{"formula": "KSr3Fe5PbCl26", "sg": "C2", "xc": "ML-r2SCAN+U+rVV10", "hole effective mass mh* [m0]": 8.9}
{"formula": "La6Si2Bi3Cl3O15", "sg": "C222_1", "xc": "ML-DFT (r2SCAN)", "hole effective mass mh* [m0]": 1.88}